{"formula": "Ti5Si3 on β-Ga2O3(100)", "xc": "ML-r2SCAN", "interface energy [J/m²]": -1.6}
{"formula": "Ta2RuPtSn2", "sg": "No. 122", "case": "V_Sn, at the allowed chemical potentials that minimize its formation energy", "xc": "ML-r²SCAN with HSE06 band edges", "remark": "further charges may be stable", "formation energy with Fermi level in mid gap [eV]": 4.6}
{"formula": "Y2CoC2", "sg": "No. 139", "xc": "ML-r2SCAN", "plasma frequency [eV]": 2.4}
{"formula": "Li3Pa2ZrSe6(110)", "sg": "No. 12", "xc": "ML-RPBE", "adsorption energy of N by RPBE [eV]": -1.1}
{"formula": "SrRh2Zn3", "sg": "No. 63", "xc": "ML-r2SCAN", "energy of formation [eV/atom]": -0.4}
{"formula": "a-Ge27Te45Se28 (at.%)", "xc": "ML-r²SCAN+rVV10", "remark": "a learned potential made the glass", "Young's modulus [GPa]": 18}
{"formula": "CsBa2SiO4F(102)", "sg": "No. 140", "case": "from the bulk band edges", "xc": "ML-HSE06", "ionization energy [eV]": 4.8}
{"formula": "BeCaMgN2", "sg": "No. 107", "xc": "ML-r2SCAN", "electronic permittivity": 4.8}